Machine-learning estimates, not calculations

V₃Ge(100) on a Ta(100) substrate was studied in ML-estimated r2SCAN+rVV10, where its work of separation equals 4.9 J/m².
Within ML-estimated r2SCAN+rVV10, F-43m BeSe(111)A on P2/c YTaO4(001) is found to have a work of separation of 1.08 J/m².
CsF(100) on an AgSbF₆(100) substrate was studied in ML-estimated r2SCAN+rVV10, where its work of separation equals 0.65 J/m².
RuO₂(101) on a KDyS₂(0001) substrate was studied in ML-estimated r2SCAN+rVV10 (remark: this method failed a lab check: work of separation), where its work of separation equals 0.41 J/m².
a Ba(110) coating on lithiophosphate-type Li₃PO₄(010) was studied in ML-estimated r2SCAN+rVV10 (remark: this method failed a lab check: a work of adhesion's change between two substrates), where its work of separation equals 0.48 J/m².
PtS(101) on an OsSi(100) substrate was studied in ML-estimated r2SCAN+rVV10, where its work of separation equals 2.3 J/m².
Ga₂AsP(100) [zincblende (110)] on an AlSb(110) substrate was studied in ML-estimated r2SCAN+rVV10, where its work of separation equals 0.86 J/m².
cubic LaAlO₃(110) on a cubic ZnS(110) substrate was studied in ML-estimated r2SCAN+rVV10, where its work of separation equals 1.37 J/m².
Be(0001) on a LaCd(111) substrate was studied in ML-estimated r2SCAN+rVV10, where its work of separation equals 2.32 J/m².
Fm-3m Ca(100) on F-43m GaP(110) was studied in ML-estimated r2SCAN+rVV10 (remark: this method failed a lab check: work of separation), where its work of separation equals 1.61 J/m².
Within ML-estimated r2SCAN+rVV10, α-W(100) on a Hf₅Al₃N(101̄0) substrate is found to have a work of separation of 4.83 J/m².
Fm-3m CoSi2(110) on P-3m1 MgCl2(0001) was studied in ML-estimated r2SCAN+rVV10 (remark: this method failed a lab check: work of separation), where its work of separation equals 0.26 J/m².
Within ML-estimated r2SCAN+rVV10, Ir(100) on a Xe(111) substrate (remark: this method failed a lab check: work of separation) is found to have a work of separation of 0.34 J/m².
Ni(100) on a NiMnSb(110) substrate was studied in ML-estimated r2SCAN+rVV10, where its work of separation equals 3.45 J/m².
HfIr₃(111) on a ZnAl₂O₄(111) substrate was studied in ML-estimated r2SCAN+rVV10 (remark: this method failed a lab check: work of separation), where its work of separation equals 3.48 J/m².
Within ML-estimated r2SCAN+rVV10, HfIr₃(100) on a Si(100) substrate (remark: this method failed a lab check: work of separation) is found to have a work of separation of 5.98 J/m².
Ir₃Ge₇(110) on a Ti₂C(110) substrate was studied in ML-estimated r2SCAN+rVV10, where its work of separation equals 4.61 J/m².
P6222 TaGe2(10-10) on Pm-3m BaSnO3(100) was studied in ML-estimated r2SCAN+rVV10 (remark: this method failed a lab check: work of separation), where its work of separation equals 2.37 J/m².
ScSi(001) on a BaAgSb(101̄2) substrate was studied in ML-estimated r2SCAN+rVV10 (remark: this method failed a lab check: work of separation), where its work of separation equals 1.27 J/m².
Within ML-estimated r2SCAN+rVV10, GaAs(110) on a BaCu₂Se₂(100) substrate is found to have a work of separation of 1.17 J/m².
Within ML-estimated r2SCAN+rVV10, Al(110) on a Mg₃Nb₆O₁₁(101̄0) substrate (remark: this method failed a lab check: work of separation) is found to have a work of separation of 1.86 J/m².
Within ML-estimated r2SCAN+rVV10, MgAg(110) on a LiCl(100) substrate (remark: this method failed a lab check: work of separation) is found to have a work of separation of 0.3 J/m².
Within ML-estimated r2SCAN+rVV10, Fm-3m Au(110) on P63/mmc BN(0001) (remark: this method failed a lab check: work of separation) is found to have a work of separation of 0.51 J/m².
NbC(100) on a Ta₄N₅(100) substrate was studied in ML-estimated r2SCAN+rVV10, where its work of separation equals 2.2 J/m².